Estimated by a model fitted to DFT

When cubic ScRh3(100) on a tetragonal ZrH2(101) substrate is calculated with ML-predicted r2SCAN+rVV10, the work of separation is 3.83 J/m².
We ran ML-predicted r2SCAN+rVV10 on orthorhombic YSi(111) on a tetragonal HfSiO4(101) substrate (remark: this method failed a lab check: work of separation) and found that its work of separation is 2.05 J/m².
When P6/mmm ThNi2(10-10) on P42/mnm SnO2(100) is calculated with ML-predicted r2SCAN+rVV10 (remark: this method failed a lab check: work of separation), the work of separation is 3.42 J/m².
We ran ML-predicted r2SCAN+rVV10 on Cmc21 K2Se3(110) on R-3m RbTmS2(10-14) and found that its work of separation is 0.35 J/m².
When CoAl(110)/ZrO2-ended BaZrO3(001) (cubic perovskite type) is calculated with ML-predicted r2SCAN+rVV10 (remark: this method failed a lab check: a work of adhesion's change between two substrates), the work of separation is 1.25 J/m².
We ran ML-predicted r2SCAN+rVV10 on Pt(001) on ZrSi(111) (FeB structure) (remark: this method has passed no lab check, and failed one on pairs that react) and found that its work of separation is 5.13 J/m².
We ran ML-predicted r2SCAN+rVV10 on monoclinic CoGe(110) on a hexagonal MoC(10-11) substrate and found that its work of separation is 3.54 J/m².
When orthorhombic NiSi(001) on a hexagonal CdBr2(0001) substrate is calculated with ML-predicted r2SCAN+rVV10 (remark: this method failed a lab check: work of separation), the work of separation is 0.3 J/m².
When Cmce KO(111) on R-3m NiBr2(0001) is calculated with ML-predicted r2SCAN+rVV10, the work of separation is 0.31 J/m².
When hexagonal NbN(10-12) on an orthorhombic LaAsTe(001) substrate is calculated with ML-predicted r2SCAN+rVV10 (remark: this method failed a lab check: work of separation), the work of separation is 2.14 J/m².
We ran ML-predicted r2SCAN+rVV10 on cubic LaPd3(110) on an orthorhombic Ti2Se(010) substrate and found that its work of separation is 2.96 J/m².
We ran ML-predicted r2SCAN+rVV10 on cubic Ir(111) on a trigonal AlPO4(0001) substrate (remark: this method failed a lab check: work of separation) and found that its work of separation is 1.43 J/m².
When cubic Ti3AlC(100) on a cubic PbS(110) substrate is calculated with ML-predicted r2SCAN+rVV10 (remark: this method failed a lab check: work of separation), the work of separation is 1.89 J/m².
We ran ML-predicted r2SCAN+rVV10 on Fm-3m ZrB12(111) on P-3m1 La2O3(0001) (remark: this method failed a lab check: work of separation) and found that its work of separation is 1.92 J/m².
When Tl(0001) on RuB2(110) (ruthenium diboride structure) is calculated with ML-predicted r2SCAN+rVV10 (remark: this method has passed no lab check, and failed one on pairs that react), the work of separation is 1.54 J/m².
We ran ML-predicted r2SCAN+rVV10 on tetragonal TaO2(100) on a tetragonal Mo5Ge3(101) substrate and found that its work of separation is 2.09 J/m².
We ran ML-predicted r2SCAN+rVV10 on F-43m YPtSb(110) on R3m Ga3PO7(11-20) and found that its work of separation is 2.31 J/m².
We ran ML-predicted r2SCAN+rVV10 on cubic LiH(100) on an orthorhombic Sb2Se3(101) substrate and found that its work of separation is 0.29 J/m².
When cubic TmTl(111) on an orthorhombic Pd3S(001) substrate is calculated with ML-predicted r2SCAN+rVV10, the work of separation is 3.51 J/m².
When P63mc Ru7B3(10-10) on R-3m RbDyO2(10-14) is calculated with ML-predicted r2SCAN+rVV10 (remark: this method failed a lab check: work of separation), the work of separation is 1.67 J/m².
When cubic Cu(111) on an orthorhombic SrGa2Te4(110) substrate is calculated with ML-predicted r2SCAN+rVV10 (remark: this method failed a lab check: work of separation), the work of separation is 1.41 J/m².
We ran ML-predicted r2SCAN+rVV10 on orthorhombic CoB(110) on a tetragonal AlGaAs2(100) [zincblende (110)] substrate (remark: this method failed a lab check: work of separation) and found that its work of separation is 2.84 J/m².
We ran ML-predicted r2SCAN+rVV10 on monoclinic Ga4GeO8(20-1) on an orthorhombic BaI2(001) substrate and found that its work of separation is 0.42 J/m².
When I41/amd MoB(001) on Pa-3 PdSb2(100) is calculated with ML-predicted r2SCAN+rVV10, the work of separation is 1.73 J/m².
When cubic V(110) on a cubic AlAs(110) substrate is calculated with ML-predicted r2SCAN+rVV10 (remark: this method failed a lab check: work of separation), the work of separation is 3.04 J/m².
We ran ML-predicted r2SCAN+rVV10 on hexagonal Cd(10-11) on a tetragonal CrO2(110) substrate and found that its work of separation is 1.25 J/m².
When hexagonal AlB2(10-12) on a tetragonal Pd4S(100) substrate is calculated with ML-predicted r2SCAN+rVV10, the work of separation is 4.14 J/m².
We ran ML-predicted r2SCAN+rVV10 on hexagonal Tm(0001) on a monoclinic TaSe3(10-1) substrate and found that its work of separation is 2.94 J/m².
We ran ML-predicted r2SCAN+rVV10 on tetragonal MoSi2(110) on a cubic YMg(110) substrate and found that its work of separation is 2.78 J/m².
When cubic PrMg2(111) on a rhombohedral Ti8C5(0001) substrate is calculated with ML-predicted r2SCAN+rVV10, the work of separation is 2.92 J/m².
We ran ML-predicted r2SCAN+rVV10 on cubic Cu(110) on a trigonal Ac2O3(01-11) substrate (remark: this method failed a lab check: work of separation) and found that its work of separation is 1.25 J/m².
We ran ML-predicted r2SCAN+rVV10 on orthorhombic Pd7Se4(010) on a tetragonal Nb3Si(110) substrate and found that its work of separation is 3.97 J/m².